Crystal; Space group; Case; Theory; Remark; Result
CaAu5 on AlGaN2(000-1); -; -; ML-DFT-r2SCAN; -; areal energy density of the interface 1.1 J m-2
film of BaCu2S2(100) [Pnma] on GaSe(0001) [P63/mmc]; -; -; ML-r2SCAN+rVV10 with HSE06 band edges; -; VBM of BaCu2S2 relative to GaSe 0.9 eV
La0.49Hf0.41Ti0.1O1.25N0.33 glass; -; -; ML-r2SCAN+rVV10; a learned potential made the glass; per-atom formation energy -3.3 eV atom⁻¹
LiIO4·H2O; #15; -; ML-DFT-HSE06; -; estimated band gap E_g 4.4 eV
Cd3Mg12ScTe16; #217; -; ML-DFT-r2SCAN; -; r2SCAN-calculated ε_inf 5.6
non-crystalline Fe61Y26B13; -; -; ML-DFT-r2SCAN; a learned potential made the glass; material density 6.0 g cm⁻³
LuO4Pd2; #15; (110) facet, from the bulk band edges; ML-DFT-r2SCAN; -; ionization potential 5.3 eV
Be3GeO10Po3; #161; -; ML-DFT-HSE06; -; estimated band gap E_g 3.5 eV
At2Hf3IN3; #1; vacancy on the At sublattice (V_At); ML-DD-RSH-CAM; further charges may be stable; (+1/0) defect level above the top of the valence band 2.1 eV
FPSrZn; #129; (100) facet; ML-DFT-r2SCAN; -; γ_surf 0.8 J m-2
C6Ga4Hf3; #166; (10-17) facet; ML-DFT-r2SCAN; -; work function 4.2 eV
Pd3Sc2; #129; -; ML-DFT-r2SCAN; -; estimated band gap E_g 0.0 eV
As2KMg4P; #123; -; ML-r2SCAN+rVV10; -; hole mass 0.9 mₑ
LiSi3BO8; P-1; -; ML-DFT-r2SCAN; -; CBM effective mass 0.6 mₑ
Zr; #194; dilute solid solution of antimony; ML-DFT-r2SCAN; -; heat of solution with respect to the pure elemental solute -1.5 eV
KAg3W2S8; P-6m2; (0001) surface; ML-r2SCAN+rVV10; -; ionization potential 4.4 eV
Mg8RhCu2; C2/m; -; ML-DFT-r2SCAN; -; B_0 57 GPa
film of Mo(110) on FeB-type HfSi(210); -; -; ML-r2SCAN+rVV10; this method failed a lab check; interfacial work of separation 4.1 J m-2
Sr2InO3F; P4/nmm; (001) surface; an ML model of the study of adsorption in HSE06+D4 (starting from r2SCAN's structures); -; energy of adsorption of CO from the D4-corrected HSE06 hybrid functional -0.3 eV
Ru on AlGaN2(000-1); -; -; ML-DFT-r2SCAN; -; areal energy density of the interface 2.6 J m-2
CaMgNi3Zn; #55; -; ML-r2SCAN+rVV10; -; shear modulus G 46 GPa
IrLiLuPtSn2; #194; -; ML-DFT-r2SCAN; -; ΔE_f -0.7 eV atom⁻¹
LaVO4(011) [P21/c] with a PtIn2(110) [Fm-3m] overlayer; -; -; ML-r2SCAN+rVV10 with HSE06 band edges; this method failed a lab check; electron injection barrier 0.9 eV
Au in contact with GaN(000-1); -; -; ML-r2SCAN with HSE06 band edges; this method failed a lab check; electron injection barrier 2.1 eV
Rh in contact with AlP(110); -; -; ML-DFT-r2SCAN; -; areal energy density of the interface -0.8 J m-2
Ti3W–a-ZrO2 interface; -; -; ML-DFT-r2SCAN; "a learned potential made the glass; this method failed a lab check"; EWF 3.8 eV
CdCuHgTe3; #8; (40-3) facet; ML-r2SCAN+rVV10; -; γ_surf 0.4 J m-2
Ni3O16P4Ti; #6; -; ML-DFT-HSE06; -; estimated band gap E_g 0.7 eV
AlFeMn3Pt6Ti5; #156; -; ML-DFT-r2SCAN; -; shear modulus G 65 GPa
AgGeInTe4; #82; As at the Ge position (As_Ge), optimal growth conditions for forming the defect; ML-r2SCAN+rVV10 with HSE06 band edges; further charges may be stable; defect formation energy E^f for a mid-gap Fermi level 0.9 eV
F2O3Si2; #65; (001) facet; ML-DFT-r2SCAN; -; ionization potential 9.1 eV
ZnSeTe (56.25% Te)/Hg0.25Zn0.625Cd0.125S0.5Te0.5 interface grown on In0.045Ga0.955As(110); -; -; ML-HSE06 + SOC; this method failed a lab check; CBM of Hg0.25Zn0.625Cd0.125S0.5Te0.5 relative to ZnSe0.4375Te0.5625 -0.6 eV